Rough figures, taken from calculations and perturbed at random

{"compound": "Ga2O3", "space_group": "#12", "system": "diffusion of interstitial Ag, β-phase, singly positive", "method": "approximate DFT (r2SCAN)", "migration barrier along [0 1 0] [eV]": 0.41}
{"compound": "SiC", "space_group": "#216", "system": "diffusion of interstitial Na, 3C, singly positive", "method": "approximate DFT (r2SCAN)", "migration energy (E_m) for three-dimensional transport [eV]": 1.96}
{"compound": "alpha-Al2O3", "space_group": "#167", "system": "Y incorporated on the Al sublattice neighboring a missing O atom", "method": "approximate hybrid DFT (HSE06)", "complex binding energy for (Y_Al–v_O)⁻ formed from Y_Al⁰ + v_O⁻ (> 0 is attractive) [eV]": 1.79}
{"compound": "bixbyite In2O3", "space_group": "Ia-3", "system": "Zn on In's site next to a vacancy of In", "method": "approximate hybrid DFT (HSE06)", "remark": "the host may rearrange around Zn_In–v_In(0)", "complex binding energy for E_F = E_v + E_g/2 (> 0 is attractive) [eV]": 0.89}